Estimates from a network trained on simulations

formula, symmetry, functional, result
Al6Zn15S26, Pc, ML-r2SCAN+U and PBEsol+U, ion-clamped dielectric constant 5.5
SbAsSe3, Pnma, ML-G0W0 with spin-orbit coupling, estimated energy gap 0.9 eV
Bi2PdHfSe6, C2/m, ML-r2SCAN+rVV10, estimated energy gap 0.3 eV
CaMg2As2(0001)/SrHBr(001) interface, -, ML-r2SCAN+rVV10 with HSE06 band edges, valence band discontinuity ΔEv (positive if higher in CaMg2As2) 3.5 eV